Formula  Space group  Theory  Refractive index at 589 nm
Ca2MgIrO6  No. 2  ML-r²SCAN+U shifted to the HSE06 gap  2.95
BaSrZrS2O2  No. 176  ML-r²SCAN+rVV10 shifted to the HSE06 gap  2.19